Crystal	Space group	Method	Result
tetragonal Al4RuHf5	P4/mmm, no. 123	ML-r2SCAN	charge-current spin polarization Pj 0 %
La2RhW4Ga3	P-4m2	ML-r2SCAN	small-sphere absorption in water over the 400–700 nm range 11.7 μm²/μm³